(10-13) Ca2ZrON2 surface [P-3m1]; ML-r2SCAN+rVV10; ionization potential 3.3 eV
MgZnCdW3O12 [P1], 300 K; ML-r²SCAN; isotopically pure lattice thermal conductivity 2.6 W/(m K)
RaI4 [P-1]; ML-r2SCAN+rVV10; shear modulus 7 GPa
(411) Zn4Ga3Ge surface [Im-3m]; an ML model of the study of adsorption in HSE06+D4 (starting from r2SCAN's structures); adsorption energy of NH3 by HSE06+D4 -0.6 eV